| Compound | Space group | Case | Theory | Remark | Result |
|---|---|---|---|---|---|
| Li3Mn2SiSe6 | P6/mmm | - | ML-DFT-r2SCAN | - | E_f -0.92 eV/atom |
| hafnium oxide (HfO2) | P2_1/c | F_{i} center | an ML model of the study of a defect (r2SCAN, against HSE06's band edges) | further charges may be stable | E_f(defect) at EF = (EV + EC)/2 for the most favorable chemical potentials 0.99 eV |
| Bi | R-3m | Ir in dilute solid solution | ML-r2SCAN+rVV10 | - | enthalpy of solution from the pure element 1.92 eV |
| junction between In0.25Ga0.75As0.25Sb0.75 and In0.5Al0.375Ga0.125As0.75Sb0.25, pseudomorphic on InAs(001) | - | - | ML-HSE06+SOC | this method failed a lab check | barrier height for holes going from In0.25Ga0.75As0.25Sb0.75 to In0.5Al0.375Ga0.125As0.75Sb0.25 0.43 eV |